Machine-learning estimates, not calculations

formula, method, remark, work of separation [J m⁻²]
fcc Al (110) on top of hexagonal Ho (10-10), ML-estimated r2SCAN+rVV10, -, 2.68
cubic TmMg (110) on top of tetragonal InGaSb2 (001) [zincblende (100)], ML-estimated r2SCAN+rVV10, this method failed a lab check: work of separation, 2.05
CsCl-type ThTe (110) on top of tetragonal Zn3P2 (001), ML-estimated r2SCAN+rVV10, this method failed a lab check: work of separation, 0.95
cubic ScAl3 (111) on top of orthorhombic LaGaO3 (110), ML-estimated r2SCAN+rVV10, this method failed a lab check: work of separation, 1.38
tetragonal NbPd3 (112) on top of orthorhombic CaTiO3 (001), ML-estimated r2SCAN+rVV10, this method failed a lab check: work of separation, 1.85
orthorhombic SrZnO2 (001) on top of orthorhombic SiSe2 (100), ML-estimated r2SCAN+rVV10, -, 0.26
PbF2 (111) covered by Cd (0001), ML-estimated r2SCAN+rVV10, this method failed a lab check: a work of adhesion's change between two substrates, 0.41
rhombohedral NaHF2 (01-12) on top of orthorhombic PbBr2 (001), ML-estimated r2SCAN+rVV10, -, 0.28
AlF3 (10−10) covered by W (110), ML-estimated r2SCAN+rVV10, this method failed a lab check: a work of adhesion's change between two substrates, 0.91
fcc Cu (111) on top of orthorhombic SrCO3 (001), ML-estimated r2SCAN+rVV10, this method failed a lab check: work of separation, 0.42
fcc Al (110) on top of orthorhombic Ba2ZnBi2 (010), ML-estimated r2SCAN+rVV10, this method failed a lab check: work of separation, 0.79
tetragonal Ni3P (110) on top of trigonal Ge2Sb2Te5 (0001), ML-estimated r2SCAN+rVV10, this method failed a lab check: work of separation, 0.99
hexagonal TiSe (10-10) on top of monoclinic HfO2 (11-1), ML-estimated r2SCAN+rVV10, this method failed a lab check: work of separation, 1.04
cubic LaS (100) on top of skutterudite IrAs3 (110), ML-estimated r2SCAN+rVV10, this method failed a lab check: work of separation, 1.94
cubic Fe (110) on top of hexagonal InN (11-20), ML-estimated r2SCAN+rVV10, this method failed a lab check: work of separation, 3.17
C15 YNi2 (111) on top of hexagonal Ta5N6 (0001), ML-estimated r2SCAN+rVV10, -, 4.62
cubic YPd3 (111) on top of tetragonal ScPO4 (100), ML-estimated r2SCAN+rVV10, this method failed a lab check: work of separation, 0.96
Pbcn Mo2C(101) on Fm-3m LiI(110), ML-estimated r2SCAN+rVV10, this method failed a lab check: work of separation, 1.03
B20 PdGa (100) on top of ferroelectric orthorhombic HfO2 (100), ML-estimated r2SCAN+rVV10, this method failed a lab check: work of separation, 1.19
cubic ScAl3 (111) on top of antiperovskite Ti3AlN (110), ML-estimated r2SCAN+rVV10, -, 3.09
tetragonal TiAl (110) on top of hexagonal Mg (10-10), ML-estimated r2SCAN+rVV10, -, 1.88
cubic AcH2 (111) on top of cubic La (100), ML-estimated r2SCAN+rVV10, -, 1.48
hexagonal CdSe (0001)A on top of tetragonal BaTe2 (100), ML-estimated r2SCAN+rVV10, -, 0.6
cubic FeRh (110) on top of cubic Mg3NF3 (100), ML-estimated r2SCAN+rVV10, this method failed a lab check: work of separation, 1.8
hexagonal Zn (0001) on top of C15 HfMo2 (111), ML-estimated r2SCAN+rVV10, -, 3.53
α-Ti3SiC2 (0001) on top of chalcopyrite CuAlTe2 (103), ML-estimated r2SCAN+rVV10, this method failed a lab check: work of separation, 2.83
fcc Au (100) on top of trigonal Ag2F (01-11), ML-estimated r2SCAN+rVV10, -, 1.75
rhombohedral RbYS2 (11-20) on top of cubic BaO (100), ML-estimated r2SCAN+rVV10, -, 0.71
β-Mn-type Mo3Al2C (100) on top of cubic GeTe (100), ML-estimated r2SCAN+rVV10, this method failed a lab check: work of separation, 2.13
monoclinic Bi2In4S9 (001) on top of cubic KZnF3 (110), ML-estimated r2SCAN+rVV10, -, 0.84
cubic Laves phase PrPt2 (100) on top of hexagonal TaS2 (0001), ML-estimated r2SCAN+rVV10, -, 1.97
cubic CaO (100) on top of tetragonal BaWO4 (001), ML-estimated r2SCAN+rVV10, -, 0.53